Predictions of a model fitted to DFT for possibly hypothetical materials (not calculations)

ScMg4Cu11 intermetallic in I4/mmm, (111)-oriented surface; ML-RPBE; ΔE_ads(OH) at the RPBE level: -1.31 eV
CrNiRu3 intermetallic in P2_1/m, (102)-oriented surface; ML-RPBE; DFT (RPBE) adsorption energy for H*: -0.59 eV
(0001)-oriented W2Ni3Si Laves phase surface; an ML model of the study of adsorption in HSE06 (starting from r2SCAN's structures); hybrid-DFT (HSE06) adsorption energy for *S: -2.47 eV
SrCa2Ti2O7 in Cmc21, (100) surface; ML-r2SCAN; E_ads(O) from r2SCAN: 2.48 eV
SmMg5Ni intermetallic in Cmcm, (010)-oriented surface; an ML model of the study of adsorption in HSE06 (starting from r2SCAN's structures); hybrid-DFT (HSE06) adsorption energy for *O: -2.01 eV
La3Ru intermetallic in Pnma, (001)-oriented surface; ML-r2SCAN; E_ads(N) from r2SCAN: -2.33 eV
VGaZn2 intermetallic in I4/mmm, (100)-oriented surface; an ML model of the study of adsorption in HSE06+D4 (starting from r2SCAN's structures); ΔE_ads of S (HSE06-D4): -2.33 eV
manganese ruthenium oxide (MnRuO4) in Cmmm, (100)-oriented surface; ML-RPBE; DFT (RPBE) adsorption energy for O*: 2.19 eV
zirconium hafnium carbide (Zr3Hf3C5) in P6_3/mmc, (10-13)-oriented surface; ML-r2SCAN; OH adsorption energy using the regularized-restored SCAN (r²SCAN) functional: -2.83 eV
Mg17RbAl11 intermetallic in Cm, (110)-oriented surface; an ML model of the study of adsorption in HSE06+D4 (starting from r2SCAN's structures); ΔE_ads(CH3) at the HSE06-D4 level: 0.24 eV
zirconium tungsten carbide (ZrWC2) in Pnma, (100)-oriented surface; ML-r2SCAN; E_ads(H) from r2SCAN: -0.95 eV
lanthanum yttrium vanadium oxide (La3YV4O16) in C222, (101)-oriented surface; an ML model of the study of adsorption in HSE06 (starting from r2SCAN's structures); HSE06 adsorption energy of OH: 2.16 eV